Estimated by a model fitted to DFT

{"formula": "film of cubic TmAu(100) on hexagonal Zr3Al3C5(0001)", "xc": "surrogate r2SCAN+rVV10", "work of separation [J/m²]": 2.95}